{"compound": "NbAuPd2Ge4", "space_group": "R-3m", "method": "ML-DFT-r2SCAN", "ε_2^inter(3 eV)": 16.1}
{"compound": "Ba6Mg22Hf", "space_group": "Fm-3m", "method": "ML-DFT-r2SCAN", "ε_2^inter(3 eV)": 7.10}